Estimates, from a fitted model

# ML-estimated static permittivity; ML-estimated hardness [GPa]; ML-estimated band gap E_g [eV]; ML-estimated bulk modulus K [GPa]; ML-estimated thermal conductivity [W/(m K)]
K0.15Na0.85AlSi2O6 (No. 15): 8.0, 13.0, 8.10, 133, 5.5
Al2Na2As2O9: 7.2, 5.5, 5.36, 71, 3.52
TiHoAsO6: 16.8, 7.8, 3.53, 148, 3.74
La0.92Pr0.08CaGaO4: 20.6, 6.8, 5.05, 125, 2.61
Hg2P2H4S9: 10.7, 1.18, 2.91, 16.7, 1.02
Ba0.6Ca0.4ZrO3: 47.1, 9.6, 5.07, 151, 3.08
La3NdCa4O10: 25.0, 6.5, 5.19, 111, 1.39
CdTe6O13: 18.7, 3.77, 3.68, 44.0, 1.37
YbTiTa0.98P0.02O6: 26.9, 9.3, 3.86, 168, 3.03
Ca2Nb0.25Ta0.75InLa0.036O6.05: 26.2, 7.9, 3.91, 158, 2.59
CaGeN2: 14.6, 10.1, 3.71, 126, 13.4
Ta3ScBa3O12: 28.5, 8.7, 4.21, 128, 1.35
TbEuO3: 19.6, 8.5, 3.63, 147, 3.79
Sr2Yb0.7La0.3TaCe0.018O6.04: 26.6, 8.5, 3.89, 138, 2.52
DyO2: 13.4, 7.7, 4.98, 177, 5.2
Ba1.9Sr0.1DyNbCe0.018O6.04: 40.8, 7.4, 3.76, 145, 2.54
HgSrO3: 12.6, 3.23, 2.20, 71, 1.36
TbTiPO6: 15.8, 7.9, 3.53, 130, 3.16
Nb2TiMgO8: 24.9, 9.0, 3.63, 164, 2.09
Ni0.37Mg0.63Se: 17.7, 2.04, 0.96, 62, 2.03
Sr2MgZr2O7: 26.5, 10.2, 5.16, 146, 2.69
AlSe: 8.4, 1.82, 2.32, 30.1, 14.3
Ti0.1Sn0.9PbO3: 82, 4.63, 3.45, 116, 2.30
RbCuF3: 7.0, 2.31, 3.24, 48.5, 2.03